Approximate values: calculated results with some random noise added.

Our approximate HSE06 + spin-orbit coupling estimate of the valence band offset of Hg0.5625Zn0.4375S with respect to Zn0.8125Mg0.1875S0.5Se0.5 for Hg0.5625Zn0.4375S/Zn0.8125Mg0.1875S0.5Se0.5 on GaAs(001) is about 0.2 eV.
For β-Al1.25In0.25Ga0.5O3/β-Al0.5In0.25Ga1.25O3 on β-Al0.75Ga1.25O3(001) (remark: this method failed a lab check: barrier for holes), the valence band offset of β-Al1.25In0.25Ga0.5O3 with respect to β-Al0.5In0.25Ga1.25O3 expected from approximate dielectric-dependent hybrid + spin-orbit coupling is about -0.1 eV.
Q: What is the approximate HSE06 + spin-orbit coupling valence band offset of Si0.0625Ge0.9375 with respect to Zn0.3125Mg0.6875S0.875Te0.125 for SiGe (93.75% Ge)/Zn0.3125Mg0.6875S0.875Te0.125 on Ge(110)? A: 1.85 eV.
As for In0.125Al0.5Ga0.375As0.25Sb0.75/In0.375Al0.5Ga0.125As0.5Sb0.5 on InAs(001), the valence band offset of In0.125Al0.5Ga0.375As0.25Sb0.75 with respect to In0.375Al0.5Ga0.125As0.5Sb0.5 with approximate HSE06 + spin-orbit coupling comes out at about 0.0 eV.
The valence band offset of In0.625Al0.375Sb with respect to In0.9375Al0.0625As0.1875Sb0.8125 obtained with approximate HSE06 + spin-orbit coupling for InAlSb (62.5% In)/In0.9375Al0.0625As0.1875Sb0.8125 on InSb(001) (remark: a layer has next to no gap) is about -0.06 eV.
With the approximate dielectric-dependent hybrid + spin-orbit coupling functional, the valence band offset of K0.5Ag0.5Ta0.5Nb0.5O3 with respect to CaZrO3 for K0.5Ag0.5Ta0.5Nb0.5O3/CaZrO3 on CaZrO3(001) works out to about 0.67 eV.
The approximate HSE06 + spin-orbit coupling result for the valence band offset of In0.0625Al0.9375As with respect to Al0.3125Ga0.6875As of InAlAs (6.25% In)/AlGaAs (31.25% Al) on GaAs(110) is about -0.44 eV.
Within approximate HSE06 + spin-orbit coupling, the valence band offset of Si0.625Ge0.375 with respect to Si for Si0.625Ge0.375/Si on Si0.25Ge0.75(001) comes to -0.1 eV.
Entry for In0.375Al0.375Ga0.25P0.9375Sb0.0625/Ge on Ge(110): approximate HSE06 + spin-orbit coupling valence band offset of In0.375Al0.375Ga0.25P0.9375Sb0.0625 with respect to Ge = -1.15 eV.
Property: valence band offset of Al0.625Ga0.375P with respect to In0.3125Ga0.6875P; system: AlGaP (62.5% Al)/InGaP (31.25% In) on GaP(001); approximate HSE06 + spin-orbit coupling value: about -0.47 eV.
For InGaP (50% In)/GaAs on GaAs0.75P0.25(110), the approximate HSE06 + spin-orbit coupling valence band offset of In0.5Ga0.5P with respect to GaAs is -0.30 eV.
With the approximate HSE06 + spin-orbit coupling functional, the valence band offset of Zn0.9375Cd0.0625S0.1875Se0.8125 with respect to Hg0.125Mg0.875S for Zn0.9375Cd0.0625S0.1875Se0.8125/HgMgS (12.5% Hg) on GaAs(001) works out to about 1.0 eV.
According to approximate HSE06 + spin-orbit coupling, the valence band offset of In0.375Al0.4375Ga0.1875As with respect to In0.125Ga0.875As0.8125Sb0.1875 for In0.375Al0.4375Ga0.1875As/In0.125Ga0.875As0.8125Sb0.1875 on InP(001) equals -0.41 eV.
For a system consisting of NaTaO3/Sr0.5Ca0.5Sn0.25Ti0.75O3 on NaTaO3(001), the approximate dielectric-dependent hybrid + spin-orbit coupling valence band offset of NaTaO3 with respect to Sr0.5Ca0.5Sn0.25Ti0.75O3 is about -0.2 eV.
Estimated valence band offset of In0.125Al0.875P with respect to GaAs0.6875P0.3125 for InAlP (12.5% In)/GaAsP (31.25% P) on GaAs(001) (approximate HSE06 + spin-orbit coupling): -0.7 eV.
For In0.3125Ga0.6875P/GaAs0.8125Sb0.1875 on GaAs(001), we find the approximate HSE06 + spin-orbit coupling valence band offset of In0.3125Ga0.6875P with respect to GaAs0.8125Sb0.1875 to be -0.8 eV.
Within the approximate HSE06 + spin-orbit coupling approximation, the valence band offset of GaSb with respect to Al0.3125Ga0.6875P0.125Sb0.875 for GaSb/Al0.3125Ga0.6875P0.125Sb0.875 on GaSb(001) takes the value about 0.1 eV.
The approximate HSE06 + spin-orbit coupling data give the valence band offset of In0.125Ga0.875As0.0625Sb0.9375 with respect to GaSb for In0.125Ga0.875As0.0625Sb0.9375/GaSb on GaSb(110) as about 0.04 eV.
